Machine-learning estimates, not calculations

Crystal & Method & Remark & Work of interfacial separation [J/m^2] \\
\hline
PtIn2(111) deposited on Na2O(111) & ML-predicted r²SCAN+rVV10 & this method failed a lab check: work of separation & 0.65 \\